Estimates, from a fitted model

For each compound: ML-estimated isotropic shear modulus [GPa]; ML-estimated Debye temperature [kelvins]; ML-estimated modulus of elasticity [GPa]
Fe₁.₀₈Co₂.₉₂: 77, 443, 200
Cu₅SbAs: 34.4, 262, 100
Ti6AlPC4: 135, 748, 320
Sr₂Ba₁.₁Mn₀.₉As₂CuO₂: 38.6, 246, 90
Eu₄Sn₃ (I4̄3d, cubic): 21.5, 180, 53
Cd₀.₁Zn₂.₉As₂: 28.9, 264, 74
SbBPd: 52, 310, 140
MgIrF: 68, 331, 170
Sm₃InPd: 22.5, 180, 61
GeC: 164, 741, 370
P₂Te₃: 17.2, 176, 44
MgIn₂I₂Br₆: 6.6, 123, 17
MoWO₆: 53, 367, 130
NaAl₃In₂H₂N₆: 54, 481, 140
Eu₂MgSb₂ (P6₃/mmc, hexagonal): 26.8, 209, 65
TaC₀.₂₉₇O₀.₆₉₃: 140, 391, 350
hafnium(II) oxide: 132, 419, 310